| Formula | Symmetry | Theory | Plasma frequency ωp [eV] |
|---|---|---|---|
| Co31Nb18Pt4 | R-3, no. 148 | ML-DFT-r2SCAN | 1.61 |
| Lu5SbSr6Te8 | P-4, no. 81 | ML-DFT-r2SCAN | 2.80 |
| CoFe2Pd | Fm-3m, no. 225 | ML-DFT-r2SCAN | 6.73 |
| CaAu4InGa2 | R-3m | ML-DFT-r2SCAN | 6.19 |